Learned estimates of DFT results for known or invented materials (not simulated directly):

amorphous Cr51H49 at 2.090 g/cm³ by ML-r2SCAN meta-GGA (remark: a learned potential made the glass) → static dielectric constant ε0 13.7
Si0.81Mg0.19O1.143N0.445 glass by ML-r2SCAN meta-GGA (remark: a learned potential made the glass) → static dielectric constant ε0 6.38
63TeO2·34BaO·3WO3 glass by ML-r2SCAN meta-GGA (remark: a learned potential made the glass) → static dielectric constant ε0 14.8
Ge12Se88 glass by ML-r2SCAN meta-GGA (remark: a learned potential made the glass) → static dielectric constant ε0 7.9
73.9Ta2O5·26.1ZnO glass by ML-r2SCAN meta-GGA (remark: a learned potential made the glass) → static dielectric constant ε0 18.8
48ZrO2·14.3B2O3·18.3SiO2·19.4BaO glass by ML-r2SCAN meta-GGA (remark: a learned potential made the glass) → static dielectric constant ε0 12.7
58.2SiO2·39.8HfO2·2Ta2O5 glass by ML-r2SCAN meta-GGA (remark: a learned potential made the glass) → static dielectric constant ε0 7.9
Ce22Ge37Te23Se18 glass by ML-r2SCAN meta-GGA (remark: a learned potential made the glass) → static dielectric constant ε0 24.5
amorphous Sn43Zn20Se19Al18 oxide by ML-r2SCAN meta-GGA (remark: a learned potential made the glass) → static dielectric constant ε0 12.4
82.4ZrO2·17.6Nb2O5 glass by ML-r2SCAN meta-GGA (remark: a learned potential made the glass) → static dielectric constant ε0 24.0
75ZnO·25MgO glass by ML-r2SCAN meta-GGA (remark: a learned potential made the glass) → static dielectric constant ε0 11.2
52ZrO2·29TiO2·19HfO2 glass by ML-r2SCAN meta-GGA (remark: a learned potential made the glass) → static dielectric constant ε0 24.1
Si0.91Y0.09O0.937N0.679 glass by ML-r2SCAN meta-GGA (remark: a learned potential made the glass) → static dielectric constant ε0 7.02
62HfO2·23ZrO2·15BaO glass by ML-r2SCAN meta-GGA (remark: a learned potential made the glass) → static dielectric constant ε0 18.5
93.6GeO2·2.7In2O3·2.1Bi2O3·1.6Al2O3 glass by ML-r2SCAN meta-GGA (remark: a learned potential made the glass) → static dielectric constant ε0 6.51
36.4Al2O3·28.9Nb2O5·34.7TiO2 glass by ML-r2SCAN meta-GGA (remark: a learned potential made the glass) → static dielectric constant ε0 16.9
Sb23Te63S14 glass by ML-r2SCAN meta-GGA (remark: a learned potential made the glass) → static dielectric constant ε0 39.1
amorphous Si53Ge24Te23 by ML-r2SCAN meta-GGA (remark: a learned potential made the glass) → static dielectric constant ε0 16.9
amorphous Hf55Fe19H26 at 2.318 g/cm³ by ML-r2SCAN meta-GGA (remark: a learned potential made the glass) → static dielectric constant ε0 16.7
74.2ZnO·18.2Ga2O3·7.5Al2O3 glass by ML-r2SCAN meta-GGA (remark: a learned potential made the glass) → static dielectric constant ε0 11.5
57.5Ta2O5·42.5BaO glass by ML-r2SCAN meta-GGA (remark: a learned potential made the glass) → static dielectric constant ε0 16.3
79.8SiO2·16.6MgO·3.6Ga2O3 glass by ML-r2SCAN meta-GGA (remark: a learned potential made the glass) → static dielectric constant ε0 4.97
25.5Al2O3·20.4Nb2O5·33.6ZrO2·20.4SiO2 glass by ML-r2SCAN meta-GGA (remark: a learned potential made the glass) → static dielectric constant ε0 13.9
Si0.61Ba0.39O0.644N0.644 glass by ML-r2SCAN meta-GGA (remark: a learned potential made the glass) → static dielectric constant ε0 11.8
amorphous Cu61Ge39 oxide by ML-r2SCAN meta-GGA (remark: a learned potential made the glass) → static dielectric constant ε0 10.2
Cs15Te85 glass by ML-r2SCAN meta-GGA (remark: a learned potential made the glass) → static dielectric constant ε0 33.4
amorphous Sb16Ge13Te71 by ML-r2SCAN meta-GGA (remark: a learned potential made the glass) → static dielectric constant ε0 37.7
amorphous Nb64Si29Ge7 oxide by ML-r2SCAN meta-GGA (remark: a learned potential made the glass) → static dielectric constant ε0 12.9
Si0.92B0.05Ba0.03O0.854N0.727 glass by ML-r2SCAN meta-GGA (remark: a learned potential made the glass) → static dielectric constant ε0 6.19
85.1ZrO2·14.9Nb2O5 glass by ML-r2SCAN meta-GGA (remark: a learned potential made the glass) → static dielectric constant ε0 24.1
Ga7Si25Te21Se47 glass by ML-r2SCAN meta-GGA (remark: a learned potential made the glass) → static dielectric constant ε0 8.2
As18Sb21Se61 glass by ML-r2SCAN meta-GGA (remark: a learned potential made the glass) → static dielectric constant ε0 18.7